Estimated by a model fitted to DFT

molybdenite (MoS2) (space group P6_3/mmc), F–Cl defect pair (F_i–Cl_S) by ML-HSE06 -> binding energy (Cl_S^× + F_i′ ⇌ (Cl_S-F_i)′, energy released on pairing) 0.26 eV
wurtzite ZnO (space group P63mc), Mg on Zn's site next to P on O's site by estimated HSE06 -> binding energy (neutral defects, energy released on pairing) -0.2 eV